Estimates, from a fitted model

Columns: ML-estimated bandgap [electron-volts]; ML-estimated thermal conductivity [W/m·K]
V2Cu3O7.76S0.24 | 1.69, 2.08
SnTeRu | 0.32, 6.0
Cs2Sb8Se13 | 1.19, 0.60
Na3.11Ga1.89TeO6 | 3.80, 1.59
Ba(CN)2 | 5.91, 2.75
Na2Ti0.3Hf0.7Se3 | 1.53, 0.73
HgAg2Ge4S3Se4 | 1.60, 0.487
Hf2Na2CdS6 | 2.33, 1.19
SrMg2Sb5Ga3 | 0.48, 1.86
Tl0.9Cs0.1BiSeS | 0.37, 0.56
SbO2F | 3.57, 11.1
CoC2(SeN)2 | 2.91, 3.90
CuAl0.67Cr0.33O2 | 3.27, 4.63
Sn2AgBiO4 | 1.56, 3.61
Ba2.96Cd0.04SnAs2Se8 | 1.28, 0.465
Na2Se4SiZn | 3.00, 0.85
Lu2Ge2S7 | 2.74, 1.88
Ba0.6Ca2.4AsP | 1.69, 1.66
C0.9Si0.1O | 5.98, 4.03
Ba3P2SnS11 | 2.96, 0.87
Sr2B6H4O13 | 6.71, 2.04
BOBr0.13I0.87 | 4.25, 2.98
La3AgGeSe7 | 1.98, 0.74
Ba8Na3Re3S20 | 1.44, 0.88
C4H19K19Pd7Sb4Se19 (Cmcm) | 1.92, 0.74
Ca0.5Ba0.5Se | 3.58, 3.49
SB2(MgO2)6 | 6.98, 3.74
Cu0.61Mn0.39SeO3 | 2.74, 1.99
Al4IrO8 | 2.65, 10.4
Na2SrSnTe0.1S3.9 | 2.94, 1.15
orthorhombic TiSrCuO4 (#33) | 2.23, 2.40
Ba3Mo2S7 | 1.15, 0.99